Estimates, from a fitted model

For each compound: ML-estimated average volume per atom [Å³/atom]; ML-estimated Debye temperature [K]; ML-estimated polycrystalline bulk modulus [GPa]; ML-estimated room-temperature thermal conductivity [W/(cm K)]; ML-estimated elastic modulus E [GPa]
VCo<sub>2</sub>O<sub>4</sub>Cl, 13.4, 380, 77, 0.0303, 85
Ce<sub>2</sub>Rh<sub>2</sub>Zn, 21, 196, 90, 0.099, 70
Ca<sub>3</sub>Gd<sub>3</sub>Co<sub>5</sub>O<sub>15</sub>, 11.0, 458, 150, 0.0314, 200
Al2CrW, 14.3, 456, 170, 0.167, 241
Sr2Tm5FO9, 14.2, 402, 140, 0.0206, 177
Na2FeMgC6O6, 13.2, 439, 55, 0.0311, 64
AlSe<sub>6</sub>F<sub>3</sub>, 22, 200, 21, 0.0142, 32.2
P<sub>2</sub>C<sub>5</sub>AsH<sub>14</sub>Cl<sub>3</sub>O<sub>2</sub>, 12.0, 241, 11, 0.0168, 13.9
Cs<sub>0.46</sub>Rb<sub>0.54</sub>GaSe<sub>2</sub>O<sub>6</sub>, 16.1, 285, 36, 0.0153, 55
Nb<sub>4</sub>P<sub>3</sub> (#63), 15.8, 460, 190, 0.148, 272
SrCS3, 22, 264, 33, 0.0101, 36.7
ZnTiH<sub>5</sub>C<sub>2</sub>O<sub>4</sub>, 10.2, 376, 31, 0.0181, 43.0
KCa<sub>2</sub>Ta<sub>3</sub>S<sub>10</sub> (#123), 23, 228, 38, 0.0104, 55
Ga<sub>2</sub>Ni<sub>4</sub>As<sub>4</sub>O, 15.0, 287, 110, 0.139, 112
Zn<sub>2</sub>FeAg<sub>2</sub>F<sub>9</sub>, 12.9, 301, 76, 0.0134, 64
Ni<sub>2</sub>Cu<sub>3</sub>H<sub>24</sub>O<sub>12</sub>F<sub>12</sub>, 8.8, 393, 31, 0.0220, 46.6
Al<sub>0.3</sub>In<sub>0.7</sub>As, 26, 273, 64, 0.066, 80
YbCu<sub>7.13</sub>Al<sub>4.87</sub>, 14.4, 367, 110, 0.446, 145
Sb<sub>2</sub>Te<sub>2</sub>F<sub>3</sub>, 24, 160, 24, 0.0128, 28.9
Nd<sub>3</sub>InAu (#221), 29, 172, 57, 0.055, 60
KTa<sub>0.95</sub>Sb<sub>0.05</sub>O<sub>3</sub>, 12.8, 498, 180, 0.097, 289
CInNa<sub>3</sub>O<sub>8</sub> (#8), 12.7, 345, 47, 0.0148, 50.0
NaMgAs<sub>8</sub>H<sub>3</sub>C<sub>5</sub>O<sub>2</sub>, 18.9, 219, 18, 0.0230, 25.5
Sm<sub>3</sub>Mn<sub>7</sub>B<sub>2</sub>, 15.8, 343, 100, 0.0357, 141